formula & space group & theory & ΔE$_f$ [eV/atom] \\
\hline
Si$_5$Ge$_4$N & Immm & ML-r2SCAN & 0.02 \\
Ag$_2$ZnIn$_2$S$_5$ & Cm & ML-r2SCAN+rVV10 & -0.62 \\